crystal	functional	interface dipole barrier [eV]
SrF2(111)/tetragonal GeO2(100) interface, fit 3	ML-r²SCAN+rVV10	-1.65
Sr3V2O8(0001)/Si(110) interface	ML-r²SCAN+rVV10	-1.18
Sc3InN(111)/ThO2(111) interface	ML-r²SCAN+rVV10	1.91
Ag(100)/LaOBr(001) interface	ML-r²SCAN+rVV10	0.54
Nb4AlC3(0001)/monoclinic Al2O3(100) interface	ML-r²SCAN+rVV10	1.75
NaF(100)/La2Sn2O7(100) interface	ML-r²SCAN+rVV10	-0.72
TlInS2(0001)/cubic HfO2(111) interface	ML-r²SCAN+rVV10	-0.01
Si2N2O(110)/BaMg2P2(0001) interface, fit 2	ML-r²SCAN+rVV10	1.48
Cu3NbSe4(110)/K3P(0001) interface, fit 2	ML-r²SCAN+rVV10	1.81
Pt(110)/Cu2CdSiS4(010) interface	ML-r²SCAN+rVV10	0.53
LaGa2(10-12)/AlAs(100) interface	ML-r²SCAN+rVV10	-1.84
LaZn5(10-10)/ZnGa2O4(100) interface	ML-r²SCAN+rVV10	-1.70
PdTe(10-10)/NaYS2(10-14) interface	ML-r²SCAN+rVV10	0.47
P-3m1 SrMg2N2(10-11) on Cmce BaSiN2(010)	ML-r²SCAN+rVV10	1.61
ZrTe(10-10)/InP(110) interface, fit 2	ML-r²SCAN+rVV10	0.01
SrO2(001)/Ba3In2O6(001) interface	ML-r²SCAN+rVV10	0.39
InTe(100)/SrSnO3(010) interface	ML-r²SCAN+rVV10	0.52
tetragonal GeO2(100)/BaS(100) interface	ML-r²SCAN+rVV10	1.62
F-43m NbFeSb(100) on C2/m Ga2O3(100)	ML-r²SCAN+rVV10	-0.45
MgGeAs2(110)/BaSiO3(001) interface	ML-r²SCAN+rVV10	2.41
Ta3N5(001)/Rb2Te(111) interface, fit 2	ML-r²SCAN+rVV10	1.93
La2Zr2O7(110)/CaO2(001) interface	ML-r²SCAN+rVV10	-0.13
PbF2(110)/LiO(10-10) interface	ML-r²SCAN+rVV10	0.70
CaS(100)/RbNdSe2(10-11) interface	ML-r²SCAN+rVV10	0.45